# Predictions of a model fitted to DFT for real and hypothetical materials (not simulated directly)

According to ML-r2SCAN, monoclinic Sr2PaP3 [C2/m, #12] has a bulk modulus of 66 GPa.
At the ML-r2SCAN level, C and Co on each other's sites in Co3CuC [Pm-3m] (charge: 0) shows a defect formation energy E_form of a closely spaced antisite pair of 4.64 eV.